Task: estimate the ML-r2SCAN+U result for Sr11LaFe6Mo6S36 [P1].
Answer: formation energy -1.4 eV per atom

Q: What does ML-r2SCAN give for rhombohedral Ba2Ca2Cu15Sn8Au8 [#166]?
A: The formation energy is -0.3 eV per atom.